Values estimated by a neural network for materials that may not exist.

Calculations on the Os(0001)/AlN(10−10) interface with ML-r2SCAN+rVV10 with HSE06 band edges yield an n-type Schottky barrier of 3.28 eV.
Calculations on Ti3Si/amorphous HfSiO4 with ML-DFT-r2SCAN (remark: a learned potential made the glass; this method failed a lab check) yield an effective gate work function φ_m,eff of 3.96 eV.
With ML-DFT-r2SCAN, we obtain for largely disordered WRu on amorphous ZrO2 (remark: a learned potential made the glass; this method failed a lab check) an effective gate work function φ_m,eff of 4.14 eV.
With ML-DFT-r2SCAN, we obtain for the (02-21) face of rhombohedral Rb4PbI3 in #166 a surface energy σ of 0.14 J m-2.
With ML-DFT-r2SCAN, we obtain for the Ir–Rb antisite pair in monoclinic Rb3Ge2Ir3Ru4O19 in #4 (charge: 0) an energy cost of swapping two nearby atoms of 4.64 eV.
Calculations on rhombohedral Rb4La3YS8 in #166 (at T = 300 K) with ML-r2SCAN+rVV10 yield a lattice contribution to thermal conductivity in the isotopically pure limit of 2.72 W/m-K.
With ML-DFT-r2SCAN, we obtain for rhombohedral BaEr2Cu8S8 in #160 (remark: without LO-TO splitting) a highest optical phonon frequency at Γ of 370 cm⁻¹.
Calculations on monoclinic DyTm3O6 in #12 with ML-DFT-r2SCAN yield an E_form of -3.88 eV atom⁻¹.
With ML-DFT-r2SCAN, we obtain for SiGe(001) with a TaAl3 overlayer an interface energy of 1.22 J m-2.
With ML-r2SCAN+rVV10, we obtain for melt-quenched amorphous W0.74Mg0.26O0.39N1.39 (remark: a learned potential made the glass) a formation energy of -1.11 eV atom⁻¹.
Calculations on the Cu(001)/KTaO3(110) interface with ML-r2SCAN+rVV10 (remark: this method failed a lab check) yield a work of interfacial separation per unit area of 0.92 J m-2.
With ML-DFT-r2SCAN, we obtain for LaCu2Si2 in I4/mmm a plasma frequency of 4.93 eV.
Calculations on SbSiS3 in C222 with ML-r2SCAN+D4 yield a modulus of rigidity (G) of 12.5 GPa.
With ML-r2SCAN+rVV10, we obtain for tetragonal LaOCl(001) on a hexagonal InN(11-20) substrate (remark: this method failed a lab check) an interface separation energy of 0.66 J m-2.
With ML-DFT-r2SCAN, we obtain for the (001) face of orthorhombic BiPtS3 in #62 a workfunction of 5.08 eV.
With ML-r2SCAN+rVV10 and HSE06, we obtain for Mg(C2H8N2)(C2O4) in C2/m a static dielectric constant ε_0 of 3.95.
With ML-r2SCAN+rVV10, we obtain for melt-quenched amorphous K0.59Al0.32Mg0.09O0.35N0.35 (remark: a learned potential made the glass) a volumetric mass density of 2.88 g/cc.
With ML-DFT-r2SCAN, we obtain for TiSn3O8 in I-42m a static dielectric constant ε_0 of 25.5.
Calculations on the (121) face of orthorhombic yttrium monoaluminate in #62 with ML-RPBE yield a DFT-RPBE adsorption energy E_ads of C of 4.53 eV.
With ML-HSE06 + SOC, we obtain for the junction between InGaAs (In content 37.5%) and In0.6875Al0.3125As0.6875P0.3125, (001) orientation, at the in-plane lattice constant of InP (remark: this method failed a lab check) a valence band offset E_v(In0.375Ga0.625As) − E_v(In0.6875Al0.3125As0.6875P0.3125) of 0.31 eV.
Calculations on Mg2InGa3 in C2/c with ML-DFT-r2SCAN yield a modulus of rigidity (G) of 12.8 GPa.
Calculations on a cubic SrS(100)/cubic Li2S(110) heterostructure with ML-r2SCAN+rVV10 with HSE06 band edges yield a valence band offset E_v(SrS) − E_v(Li2S) of 0.13 eV.
Calculations on the (001) surface of BaO2 in P42/mnm with ML-r2SCAN+rVV10 yield an ionisation energy of 4.23 eV.
Calculations on amorphous Fe23Co42B35 with ML-DFT-r2SCAN (remark: a learned potential made the glass) yield a formation energy of -0.04 eV atom⁻¹.